Formula & Space group & Functional & Result \\
\hline
orthorhombic Ge$_2$MoO$_6$ & Cmmm, #65 & ML-HSE06 & high-frequency dielectric constant 4.80 \\
ZnAl2SiN4 & I-42m & ML-r2SCAN & ion-clamped dielectric constant (r²SCAN) 4.54 \\
Cu3FeO3 & Amm2 & ML-r²SCAN+U and HSE06 & high-frequency dielectric constant 6.12 \\
trigonal Ga$_4$Cr$_2$O$_9$ & P$\bar{3}$, #147 & ML-r2SCAN & ion-clamped dielectric constant (r²SCAN) 4.62 \\
monoclinic Zn$_4$Cd$_8$Hg$_3$Se$_{12}$S$_3$ & C2/c, #15 & ML-r²SCAN and r²SCAN+rVV10 & high-frequency dielectric constant 7.19 \\
Rb2Ga2Se3 & C2/m & ML-r2SCAN & high-frequency dielectric constant 5.15 \\
triclinic CaLa$_4$Mo$_2$O$_{12}$ & P$\bar{1}$, #2 & ML-HSE06, on the structure from r²SCAN+U & high-frequency dielectric constant 4.47 \\
cubic Sr$_{14}$Fe$_8$Sb$_7$HO$_{44}$ & Fm$\bar{3}$m, #225 & ML-r²SCAN+U and HSE06 & high-frequency dielectric constant 4.26 \\
hexagonal LiSnN & P6$_3$mc, #186 & ML-r2SCAN & high-frequency dielectric constant 8.4 \\
AgAl3Sb2Te2 & Imm2 & ML-HSE06, on the structure from r²SCAN+rVV10 & HSE06 electronic dielectric constant 8.6 \\
trigonal Pt$_3$P$_2$S$_8$ & P$\bar{3}$m1, #164 & ML-r²SCAN and r²SCAN+rVV10 & high-frequency dielectric constant 5.88 \\
monoclinic ThNb$_2$O$_7$ & C2/m, #12 & ML-r2SCAN & ion-clamped dielectric constant (r²SCAN) 5.12 \\